Values estimated by a neural network for possibly hypothetical materials

- Ni (111) on LiGaO2 (100): ML-r²SCAN+rVV10 (remark: this method failed a lab check) effective work of adhesion min(W_sep, 2γ_metal) 1.96 J/m^2